tetragonal Rb₅CuF₈ in I4̄ by ML-DFT-r2SCAN (remark: without LO-TO splitting) → highest Γ-point phonon frequency 465 cm-1
tetragonal Mg₂Be₃Te₅ in I4̄m2 by ML-DFT-r2SCAN (remark: without LO-TO splitting) → highest Γ-point phonon frequency 479 cm-1
triclinic K₃As₄OBr₂Cl₄F₇ in P1 by ML-DFT-HSE06 (remark: without LO-TO splitting) → highest Γ-point phonon frequency 803 cm-1
trigonal Ba₃Ta₂MoO₉ in P3̄m1 by ML-r2SCAN+U (remark: without LO-TO splitting) → highest Γ-point phonon frequency 752 cm-1
monoclinic La₂PdIrO₆ in P2₁/c by ML-r2SCAN+U (remark: without LO-TO splitting) → highest Γ-point phonon frequency 627 cm-1
monoclinic CaZnV₂O₇ in C2 by ML-DFT-r2SCAN (remark: without LO-TO splitting) → highest Γ-point phonon frequency 942 cm-1
monoclinic Ti₃GaFe₂O₈ in C2/c by ML-r2SCAN+U (remark: without LO-TO splitting) → highest Γ-point phonon frequency 672 cm-1
orthorhombic CuZnF₄ in I2₁2₁2₁ by ML-DFT-r2SCAN (remark: without LO-TO splitting) → highest Γ-point phonon frequency 542 cm-1
cubic AgOs₂Te₄ in Fd3̄m by ML-r2SCAN+rVV10 (remark: without LO-TO splitting) → highest Γ-point phonon frequency 216 cm-1
monoclinic Ba₂Ge₃O₈ in C2/m by ML-r2SCAN+U (remark: without LO-TO splitting) → highest Γ-point phonon frequency 715 cm-1
monoclinic Sc₂GeTe₄ in C2/m by ML-DFT-r2SCAN (remark: without LO-TO splitting) → highest Γ-point phonon frequency 241 cm-1
triclinic NS₂F in P1̄ by ML-r2SCAN+rVV10 (remark: without LO-TO splitting) → highest Γ-point phonon frequency 1370 cm-1